Estimated by a model fitted to DFT

Task: estimate the ML-predicted HSE06 result for substitutional iron on the aluminum site paired with substitutional carbon on the oxygen site in α-Al₂O₃ (remark: shallow levels aren't counted).
Answer: (+2/+1) charge transition level above the VBM 2.71 eV

Q: What does ML-estimated HSE06 give for substitutional nitrogen on the oxygen site paired with substitutional lutetium on the hafnium site in monoclinic HfO₂ (remark: shallow levels aren't counted)?
A: The (+5/+4) charge transition level above the VBM is 0.33 eV.

Task: estimate the ML-estimated HSE06 result for Be on Ti's site next to Mn on Sr's site in tetragonal SrTiO3 (I4/mcm) (remark: shallow levels aren't counted).
Answer: (-2/-3) charge transition level above the VBM 3.02 eV

Task: estimate the ML-HSE06 result for B on Ti's site next to La on Ti's site in anatase TiO2 (I41/amd) (remark: shallow levels aren't counted).
Answer: acceptor ionization energy (0/-1) 1.28 eV

Q: What does surrogate HSE06 give for substitutional iron on the silicon site paired with substitutional arsenic on the silicon site in α-quartz SiO₂ (remark: shallow levels aren't counted)?
A: The (+1/0) charge transition level above the VBM is 1.12 eV.

Task: estimate the ML-predicted HSE06 result for a native tellurium interstitial paired with substitutional nitrogen on the tellurium site in CdTe (remark: shallow levels aren't counted).
Answer: (+1/0) charge transition level above the VBM 0.52 eV

Q: What does ML-estimated HSE06 give for substitutional germanium on the silicon site paired with substitutional gallium on the silicon site in β-Si₃N₄ (remark: shallow levels aren't counted)?
A: The (-1/-3) charge transition level above the VBM is 5.14 eV.

Q: What does surrogate HSE06 give for substitutional tantalum on the silicon site paired with substitutional aluminum on the silicon site in zircon-type HfSiO₄ (remark: shallow levels aren't counted)?
A: The (-2/-4) charge transition level above the VBM is 7.2 eV.

Q: What does ML-HSE06 give for substitutional fluorine on the oxygen site paired with substitutional arsenic on the yttrium site in cubic Y₂O₃ (Ia-3) (remark: shallow levels aren't counted)?
A: The (-3/-5) charge transition level above the VBM is 5.63 eV.

Q: What does ML-estimated HSE06 give for S on C's site next to interstitial Cl in C (Fd-3m) (remark: shallow levels aren't counted)?
A: The (-1/-2) charge transition level above the VBM is 5.17 eV.

Q: What does ML-estimated HSE06 give for a native oxygen interstitial paired with interstitial lithium in baddeleyite (ZrO₂) (remark: shallow levels aren't counted)?
A: The (+2/+1) charge transition level above the VBM is 0.71 eV.

Task: estimate the ML-HSE06 result for Si on Cu's site next to Zn on Cu's site in Cu2O (Pn-3m) (remark: shallow levels aren't counted).
Answer: (+1/0) charge transition level above the VBM 1.21 eV

Q: What does estimated HSE06 give for interstitial fluorine paired with a substitutional selenium impurity in Si (remark: shallow levels aren't counted)?
A: The (+1/0) charge transition level above the VBM is 1.11 eV.

Q: What does ML-estimated HSE06 give for a silicon divacancy in ZrSiO₄ (I4₁/amd) (remark: shallow levels aren't counted)?
A: The (-4/-5) charge transition level above the VBM is 3.52 eV.

Q: What does ML-estimated HSE06 give for N on O's site next to Ta on Zn's site in wurtzite ZnO (P63mc) (remark: shallow levels aren't counted)?
A: The (+2/+1) charge transition level above the VBM is 2.34 eV.

Task: estimate the surrogate HSE06 result for substitutional fluorine on the oxygen site paired with substitutional carbon on the oxygen site in hexagonal La₂O₃ (P-3m1) (remark: shallow levels aren't counted).
Answer: (+1/0) charge transition level above the VBM 2.98 eV

Q: What does ML-HSE06 give for interstitial potassium paired with substitutional rhenium on the indium site in c-In₂O₃ (remark: shallow levels aren't counted)?
A: The (+4/+3) charge transition level above the VBM is 1.53 eV.

Q: What does ML-HSE06 give for Al on W's site next to Ti on W's site in 2H-WS2 (P63/mmc) (remark: shallow levels aren't counted)?
A: The (-2/-3) charge transition level above the VBM is 0.89 eV.

Q: What does estimated HSE06 give for interstitial Li next to interstitial N in ZnTe (F-43m) (remark: shallow levels aren't counted)?
A: The (+1/0) charge transition level above the VBM is 0.09 eV.

Task: estimate the surrogate HSE06 result for substitutional titanium on the zirconium site paired with substitutional scandium on the hafnium site in HfZrO₄ (Pc) (atomically ordered alloy) (remark: shallow levels aren't counted).
Answer: (+2/+1) charge transition level above the VBM 0.35 eV

Task: estimate the ML-predicted HSE06 result for Ga on Ca's site next to La on Ca's site in CaF2 (Fm-3m) (remark: shallow levels aren't counted).
Answer: (+2/0) charge transition level above the VBM 6.81 eV

Task: estimate the surrogate HSE06 result for substitutional zirconium on the gallium site paired with substitutional carbon on the gallium site in beta-Ga₂O₃ (remark: shallow levels aren't counted).
Answer: (+3/+2) charge transition level above the VBM 0.1 eV

Q: What does ML-predicted HSE06 give for interstitial oxygen paired with substitutional yttrium on the silicon site in 4H-SiC (remark: shallow levels aren't counted)?
A: The (-1/-3) charge transition level above the VBM is 2.91 eV.

Task: estimate the estimated HSE06 result for substitutional zinc on the aluminum site paired with substitutional phosphorus on the aluminum site in AlAs (remark: shallow levels aren't counted).
Answer: acceptor ionization energy (0/-1) 1.58 eV